crystal	space group	case	method	valence band maximum below the vacuum level [eV]
chromium orthovanadate (CrVO4)	#88	(112)-oriented surface, from the bulk band edges	ML-HSE06	8.0
Ba2In5As5(001) surface	#62	from the bulk band edges	ML-HSE06	3.9
K2NaLiO2(130) surface	#72	from the bulk band edges	ML-HSE06	3.1
SnAsO(PO4)	P-1	(010) surface, from the bulk band edges	ML-r2SCAN+U	6.6
C10H5Cl2NO2	P-1	(01-1) surface, from the bulk band edges	ML-r²SCAN	5.7
Ta2Mg3S8(010) surface	#55	from the bulk band edges	ML-r²SCAN	6.2
KAlP2S7(11-1) surface	#5	from the bulk band edges	ML-r2SCAN+rVV10	6.1
K2Li5ZnBO6(010) surface	#4	from the bulk band edges	ML-r²SCAN	4.0